Rough figures, taken from calculations and perturbed at random

## Hf0.5Zr0.5O2 in hafnia's polar orthorhombic form, with Hf and Zr in alternate (001) planes, Ge(i) in charge state +4
approximate r2SCAN results
migration enthalpy (along [1 0 0]): 2.49 eV

## rock-salt MgO, Zn(i)^+2
approximate HSE06 results
kinetic barrier to long-range diffusion (in all three dimensions): 0.72 eV

## WS2 (P63/mmc), Ag migration by the interstitial mechanism, bulk 2H, charge +1
approximate r2SCAN results
migration barrier (within the (0 0 1) plane): 0.93 eV

## ZrN (Fm-3m), Pd migration by the vacancy mechanism, rock-salt, on Zr's site, paired with a vacancy of Zr
approximate r2SCAN results
migration barrier (in all three dimensions): 2.55 eV

## rhombohedral YOF, interstitially diffusing Ga [+3]
approximate r2SCAN results
remark: In r2SCAN a form with the displaced host atom further from the guest, or the host further rearranged, lies up to 0.4 eV below the lowest compact form; In r2SCAN the search met a form with two or more host atoms on other elements' sites, 2.1 eV under the path's top
migration enthalpy (within the (0 0 1) plane): 1.5 eV

## Cu2O, -1 state of F_int, cuprite
approximate r2SCAN results
remark: The lowest form's or the saddle's largest moves, in the smaller cell and then in HSE06, add up to over 0.8 Å, so HSE06's value is less sure
energy barrier for diffusion (excluding formation) (in all three dimensions): 0.25 eV

## TiO2 (P42/mnm), chlorine hopping via vacancies, rutile, on O's site, paired with a vacancy of O, charge +3
approximate r2SCAN results
migration enthalpy (in all three dimensions): 2.12 eV

## rhombohedral LiTaO3, interstitially diffusing Ar carrying total charge 0
approximate r2SCAN results
migration barrier (in all three dimensions): 3.12 eV